Neural-network predictions.

Calculations on a (110)-oriented surface of LiBSe2 [I-42d] (from the bulk band edges) with ML-r²SCAN+rVV10 yield an E_vac − E_VBM of 5.52 eV. With ML-r2SCAN meta-GGA, we obtain for a (01-18)-oriented surface of NaEuO2 [R-3m] (from the bulk band edges) an E_vac − E_VBM of 3.76 eV. Calculations on a (110)-oriented surface of SrPtSiO5 [C2/c] (from the bulk band edges) with ML-r²SCAN+U yield an E_vac − E_VBM of 6.02 eV. With ML-HSE06 hybrid DFT, we obtain for a (10-11)-oriented surface of Cs3CuS2 [R-3c] (from the bulk band edges) an E_vac − E_VBM of 3.02 eV. With ML-HSE06 hybrid DFT, we obtain for a (110)-oriented surface of ScF3 [Pm-3m] (from the bulk band edges) an E_vac − E_VBM of 12.06 eV. Calculations on a (10-1)-oriented surface of La3CuO6 [P2/m] (from the bulk band edges) with ML-r2SCAN meta-GGA yield an E_vac − E_VBM of 5.60 eV. With ML-r²SCAN+U, we obtain for a (021)-oriented surface of CuPt3O6 [Cmmm] (from the bulk band edges) an E_vac − E_VBM of 5.79 eV. Calculations on a (11-20)-oriented surface of Zn2SnO4 [R-3] (from the bulk band edges) with ML-r2SCAN meta-GGA yield an E_vac − E_VBM of 7.50 eV. With ML-HSE06 hybrid DFT, we obtain for a (011)-oriented surface of Ba3Sr4O7 [Immm] (from the bulk band edges) an E_vac − E_VBM of 3.85 eV. With ML-HSE06 hybrid DFT, we obtain for a (221)-oriented surface of BaMgSbF7 [Cmc2_1] (from the bulk band edges) an E_vac − E_VBM of 8.01 eV. Calculations on a (001)-oriented surface of LaNbO4 [P-1] (from the bulk band edges) with ML-r2SCAN meta-GGA yield an E_vac − E_VBM of 7.13 eV. With ML-HSE06 hybrid DFT, we obtain for a (001)-oriented surface of Ca2CoO4 [P2_1/c] (from the bulk band edges) an E_vac − E_VBM of 5.64 eV. With ML-r2SCAN meta-GGA, we obtain for a (102)-oriented surface of Li2PbMgSn2O8 [P4_32_12] (from the bulk band edges) an E_vac − E_VBM of 7.04 eV. With ML-r2SCAN meta-GGA, we obtain for a (100)-oriented surface of BaTiIn2O6 [Pnma] (from the bulk band edges) an E_vac − E_VBM of 5.79 eV. Calculations on the (010) surface of RbCdVO4 [Cmcm] (from the bulk band edges) with ML-r2SCAN meta-GGA yield an E_vac − E_VBM of 6.43 eV. Calculations on a (001)-oriented surface of La2Si2O7 [P-1] (from the bulk band edges) with ML-r2SCAN meta-GGA yield an E_vac − E_VBM of 6.86 eV. With ML-HSE06 hybrid DFT, we obtain for the (110) surface of Rb3Ac2BiS6 [C2/m] (from the bulk band edges) an E_vac − E_VBM of 5.07 eV. With ML-r2SCAN meta-GGA, we obtain for a (01-15)-oriented surface of gurimite (Ba3V2O8) (from the bulk band edges) an E_vac − E_VBM of 6.63 eV. Calculations on a (001)-oriented surface of Y6Sc2Sb4PtSe8Cl12 [P-1] (from the bulk band edges) with ML-HSE06 hybrid DFT yield an E_vac − E_VBM of 5.89 eV. With ML-r2SCAN meta-GGA, we obtain for a (112)-oriented surface of YVO4 [I4_1/a] (from the bulk band edges) an E_vac − E_VBM of 7.61 eV. With ML-r²SCAN+U, we obtain for the (110) surface of Sr2NiMoO6 [I4/m] (from the bulk band edges) an E_vac − E_VBM of 5.16 eV. Calculations on a (111)-oriented surface of LiRaBS3 [P2_1/c] (from the bulk band edges) with ML-HSE06 hybrid DFT yield an E_vac − E_VBM of 5.66 eV. Calculations on the (010) surface of CuTaF8 [C2/m] (from the bulk band edges) with ML-HSE06 hybrid DFT yield an E_vac − E_VBM of 11.37 eV. Calculations on a (011)-oriented surface of Sc2Ga3N5 [Pmn2_1] (from the bulk band edges) with ML-r2SCAN meta-GGA yield an E_vac − E_VBM of 4.77 eV.